Task: estimate the ML-r2SCAN with HSE06 band edges result for the silicon vacancy (V_{Si}) in cubic Ge₉Si in P4̄3n, no. 218 (remark: further charges may be stable).
Answer: acceptor ionization energy (0/-1) 0.30 eV

Task: estimate the ML-DD-RSH-CAM result for nitrogen incorporated on the selenium sublattice (N_{Se}) in orthorhombic CsAs₂Se₃ in Pnma, no. 62 (remark: further charges may be stable).
Answer: acceptor ionization energy (0/-1) 0.86 eV

Q: What does ML-r2SCAN with HSE06 band edges give for O vacancy in C8H8ClIO in P21/c (remark: further charges may be stable)?
A: The acceptor ionization energy (0/-1) is 3.76 eV.

Q: What does ML-r2SCAN+rVV10 with HSE06 band edges give for P on N's site in GaN in P-6m2 (remark: further charges may be stable)?
A: The acceptor ionization energy (0/-1) is 3.53 eV.

Q: What does ML-r2SCAN with HSE06 band edges give for silver incorporated on the lithium sublattice (Ag_{Li}) in tetragonal Li₃NaGeO₄ in I4/m, no. 87 (remark: further charges may be stable)?
A: The acceptor ionization energy (0/-1) is 5.37 eV.

Task: estimate the ML-r2SCAN+rVV10 with HSE06 band edges result for the palladium vacancy (V_{Pd}) in monoclinic Na₂PdF₅ (sodium palladium fluoride) in C2/m, no. 12 (remark: further charges may be stable).
Answer: acceptor ionization energy (0/-1) 1.32 eV

Task: estimate the ML-HSE06 hybrid DFT result for lithium incorporated on the cadmium sublattice (Li_{Cd}) in orthorhombic ZnCd₂Te₂Se in Cmc2₁, no. 36 (remark: further charges may be stable).
Answer: acceptor ionization energy (0/-1) 0.04 eV

Task: estimate the ML-r2SCAN with HSE06 band edges result for antimony incorporated on the uranium sublattice (Sb_{U}) in tetragonal K₂UO₄ (potassium uranium oxide) in I4/mmm, no. 139 (remark: further charges may be stable).
Answer: acceptor ionization energy (0/-1) 1.54 eV

Task: estimate the ML-r2SCAN with HSE06 band edges result for Mn on Sc's site in RbScCr2O8 in C2/m (remark: further charges may be stable).
Answer: acceptor ionization energy (0/-1) 3.01 eV

Q: What does ML-r2SCAN with HSE06 band edges give for nitrogen incorporated on the oxygen sublattice (N_{O}) in monoclinic LaMoO₄ (lanthanum molybdenum oxide) in C2/c, no. 15 (remark: further charges may be stable)?
A: The acceptor ionization energy (0/-1) is 1.15 eV.

Task: estimate the ML-r2SCAN with HSE06 band edges result for Rb vacancy in Rb3La4H3O9 in P3m1 (remark: further charges may be stable).
Answer: acceptor ionization energy (0/-1) 1.20 eV

Q: What does ML-HSE06 hybrid DFT give for magnesium incorporated on the aluminum sublattice (Mg_{Al}) in monoclinic AlSr₂GeP in P2₁/m, no. 11 (remark: further charges may be stable)?
A: The acceptor ionization energy (0/-1) is 0.00 eV.